Surrogate-model predictions

| Formula | Symmetry | System | Method | Result |
|---|---|---|---|---|
| β-gallium sesquioxide | - | Va_{Ga}-Cu_{i} associate | estimated HSE06 | binding energy for Fermi level at the conduction band minimum (> 0 is attractive) 2.88 eV |
| diamond cubic Si | Fd-3m | F on Si's site next to interstitial Ni | ML-estimated HSE06 | binding energy for neutral pair from neutral constituents (> 0 is attractive) 0.93 eV |
| wurtzite aluminium nitride | No. 186 | Cd_{Al}-Cl_{N} associate | ML-predicted HSE06 | binding energy for Fermi level at the conduction band minimum (> 0 is attractive) 0.71 eV |
| monoclinic hafnium(IV) oxide | - | N_{O}-Fe_{i} associate | ML-predicted HSE06 | binding energy for N_{O}^1- + Fe_{i}^0 -> (N_{O}-Fe_{i})^1- (> 0 is attractive) 0.25 eV |
| α-Al2O3 | R-3c | Si on Al's site next to interstitial Ni | ML-HSE06 | binding energy for Si_{Al}^1+ + Ni_{i}^3+ -> (Si_{Al}-Ni_{i})^4+ (> 0 is attractive) -1.3 eV |